Learned estimates of DFT results

Formula	Space group	Functional	Dielectric loss factor ε″ at 633 nm wavelength
Pa<sub>4</sub>AsTe<sub>3</sub>	#65	ML-r2SCAN+rVV10	8.0
Ba2Rh4GaGe3	P-4m2	ML-r2SCAN meta-GGA	14.3
Fe5Cu	P4/mmm	ML-r2SCAN meta-GGA	17.6
Eu2LuSc12Rh15	P2/c	ML-r2SCAN meta-GGA	12.5
intermetallic YAgIn<sub>3</sub>	#11	ML-r2SCAN meta-GGA	28.7
Zr<sub>5</sub>Ge<sub>3</sub> (zirconium germanide)	#193	ML-r2SCAN meta-GGA	22.8
intermetallic BaY<sub>9</sub>IrAu<sub>14</sub>	#123	ML-r2SCAN meta-GGA	10.3
Cr<sub>3</sub>Sc<sub>11</sub>Ca<sub>3</sub>B<sub>4</sub>O<sub>2</sub>	#160	ML-r2SCAN meta-GGA	14.4
AuPt<sub>2</sub>NiZn<sub>2</sub>Ti<sub>2</sub>	#166	ML-r2SCAN meta-GGA	17.1
Sn<sub>3</sub>Te<sub>4</sub>Pd<sub>5</sub>Rh<sub>4</sub>	#6	ML-r2SCAN meta-GGA	18.7
Co<sub>2</sub>Pt<sub>2</sub>Se<sub>7</sub> (cobalt platinum selenide)	#227	ML-r2SCAN+U	19.0
Zr2IrGa8	P4/mmm	ML-r2SCAN meta-GGA	20.4